Machine-learning estimates, not calculations

tetragonal zirconium oxide in P4_2/nmc, tetragonal, C diffusing interstitially, tetragonal, net charge 0 by ML-predicted r2SCAN => migration barrier 1.85 eV
zircon-type hafnium(IV) silicate, Ni–Zn defect pair (Ni_i–Zn_Si) by ML-predicted HSE06 (remark: shallow levels aren't counted) => E(-1/-2) - E_VBM 4.56 eV
alpha-quartz silicon(IV) oxide, Zn–Se defect pair (Zn_Si–Se_O) by estimated HSE06 (remark: shallow levels aren't counted) => E(0/-1) - E_VBM 3.3 eV
zinc blende carborundum, Te–O defect pair (Te_C–O_Si) by estimated HSE06 => complex binding energy (neutral defects, > 0 is attractive) 2.56 eV
wurtzite gallium mononitride in P6_3mc, hexagonal, N–F defect pair (N_i–F_i) by ML-HSE06 => complex binding energy (F_i[-1] + N_i[-1] ⇌ (F_i–N_i)[-2], > 0 is attractive) 0.16 eV
β-Ga2O3 in C2/m, La on Ga's site next to Zr on Ga's site by ML-estimated HSE06 (remark: shallow levels aren't counted) => E(+2/+1) - E_VBM 0.32 eV
θ-aluminium oxide, Cl–Li defect pair (Cl_i–Li_Al) by ML-predicted HSE06 => complex binding energy (Fermi level in the middle of the gap, > 0 is attractive) 1.33 eV
cubic boron nitride, Li–Nb defect pair (Li_i–Nb_B) by estimated HSE06 => complex binding energy (Nb_B[+2] + Li_i[+1] ⇌ (Nb_B–Li_i)[+3], > 0 is attractive) -0.82 eV
wurtzite aluminium nitride in P6_3mc, hexagonal, Cr–Be defect pair (Cr_i–Be_Al) by ML-HSE06 (remark: shallow levels aren't counted) => E(+2/+1) - E_VBM 0.95 eV
HfO2 in Pca21, S on O's site next to Si on O's site by estimated HSE06 (remark: shallow levels aren't counted) => E(+4/+2) - E_VBM 2.65 eV
CdTe in F-43m, W migration by the vacancy mechanism, zinc-blende, on Cd's site, paired with a vacancy of Cd, charge -1 by ML-predicted r2SCAN => migration barrier 1.62 eV
cubic indium sesquioxide, O–Be defect pair (O_i–Be_In) by surrogate HSE06 => complex binding energy (Be_In[-1] + O_i[0] ⇌ (Be_In–O_i)[-1], > 0 is attractive) 0.8 eV
β-trisilicon tetranitride, P–Hf defect pair (P_Si–Hf_Si) by ML-HSE06 => complex binding energy (Fermi level in the middle of the gap, > 0 is attractive) 0.27 eV
sinoite (disilicon dinitride oxide), Ga–F defect pair (Ga_O–F_O) by ML-HSE06 (remark: shallow levels aren't counted) => E(+1/0) - E_VBM 2.45 eV
monoclinic ordered Hf0.5Zr0.5O2 in Pc, monoclinic, Ta–Ga defect pair (Ta_Zr–Ga_Hf), an ordered alloy by ML-predicted HSE06 (remark: shallow levels aren't counted) => E_CBM - E(-1/-2) 0.44 eV
anatase TiO2 in I41/amd, Ba on Ti's site next to Nb on Ti's site by ML-HSE06 (remark: shallow levels aren't counted) => E(+3/+2) - E_VBM 0.64 eV
ceria (cerium(IV) oxide), Hf–B defect pair (Hf_Ce–B_Ce) by ML-HSE06 (remark: shallow levels aren't counted) => E(+1/0) - E_VBM 1.01 eV
monoclinic indium gallium zinc oxide in P2/m, monoclinic, Na–Li defect pair (Na_In–Li_Zn), an ordered alloy by ML-predicted HSE06 (remark: shallow levels aren't counted) => E(-2/-3) - E_VBM 1.61 eV
wurtzite beryllium monoxide in P6_3mc, hexagonal, O–Hf defect pair (O_i–Hf_Be) by ML-HSE06 => complex binding energy (Hf_Be[+2] + O_i[-2] ⇌ (Hf_Be–O_i)[0], > 0 is attractive) 4.48 eV
zinc-blende GaAs in F-43m, As on Ga's site next to Ti on Ga's site by ML-predicted HSE06 (remark: shallow levels aren't counted) => E(+1/0) - E_VBM 0.85 eV
cubic elemental silicon in Fd-3m, cubic, vacancy-mediated Ni diffusion on the Si sublattice, diamond-cubic, net charge 0 by ML-r2SCAN => migration barrier 1.2 eV
molybdenite (molybdenum(IV) sulfide) in P6_3/mmc, hexagonal, Se–Mn defect pair (Se_S–Mn_Mo) by ML-estimated HSE06 => complex binding energy (neutral defects, > 0 is attractive) 0 eV
cubic calcium difluoride in Fm-3m, cubic, In diffusing interstitially, fluorite-type, triply positive by estimated r2SCAN => migration barrier 2.33 eV
cubic scandium(III) oxide, P–Cd defect pair (P_O–Cd_Sc) by ML-estimated HSE06 => complex binding energy (Cd_Sc[-1] + P_O[+1] ⇌ (Cd_Sc–P_O)[0], > 0 is attractive) 0.84 eV